Learned estimates of DFT results for real and hypothetical materials (not simulated directly)

compound & theory & remark & rigid work of separation [J m⁻²] \\
\hline
Ta$_3$Pt/amorphous Al$_2$O$_3$ stack, interfacial oxygen 2 nm⁻² & ML-r2SCAN & a learned potential made the glass & 2.81 \\
Tc$_3$Be/amorphous ZrO$_2$ stack & ML-r2SCAN & a learned potential made the glass & 2.84 \\
largely disordered NiTa/amorphous ZrO$_2$ stack & ML-r2SCAN & a learned potential made the glass & 3.77 \\
Mo3Ni on amorphous HfO2 & ML-r2SCAN & a learned potential made the glass & 2.60 \\
InHf/amorphous Al$_2$O$_3$ stack & ML-r2SCAN & a learned potential made the glass & 1.05 \\
Sr$_3$Ca/amorphous SiO$_2$ stack & ML-r2SCAN & a learned potential made the glass & 3.17 \\
Al$_3$Ca/amorphous ZrO$_2$ stack & ML-r2SCAN & a learned potential made the glass & 2.08 \\
crystalline Hf$_3$WC$_4$/amorphous HfO$_2$ stack & ML-r2SCAN & a learned potential made the glass & 2.05 \\
Ru$_3$Pt/amorphous ZrO$_2$ stack & ML-r2SCAN & a learned potential made the glass & 1.96 \\
crystalline Ti3Ta on amorphous HfO2 & ML-r2SCAN & a learned potential made the glass & 4.29 \\
largely disordered LaMo/amorphous Al$_2$O$_3$ stack, interfacial oxygen 2 nm⁻² & ML-r2SCAN & a learned potential made the glass & 3.37 \\
AlPd on amorphous Al2O3 & ML-r2SCAN & a learned potential made the glass & 1.39 \\